Crystal  Space group  Case  Method  Remark  Result
Sr6Mg2Zn2Ge4Pd  C2/m  -  ML-r2SCAN  -  E_form -0.58 eV/atom
TeAs4Os3S9  Cmm2  -  ML-r²SCAN+rVV10  -  E_form -0.26 eV/atom
BaSm2NiO5  Immm  -  ML-HSE06  -  ε_inf 4.18
PdMoSnO6  P4_2nm  -  ML-r²SCAN and PBEsol+U  -  static ε_r 26.6
Ti2Ir2BiAs  Pm  Sn_As center, at the allowed chemical potentials that minimize its formation energy  ML-r²SCAN with HSE06 band edges  further charges may be stable  midgap formation energy -0.47 eV
Hf2ZnN(130) slab  Cmcm  -  ML-r2SCAN  -  surface energy per unit area 1.75 J m⁻²
LiAlSiS4  Pc  -  ML-r²SCAN+rVV10  -  shear modulus 19.3 GPa
Fm-3m Rb2Te(111) on R-3c LaAlO3(11-20)  -  -  ML-r²SCAN+rVV10 with HSE06 band edges  -  valence-band offset (Rb2Te minus LaAlO3) 2.99 eV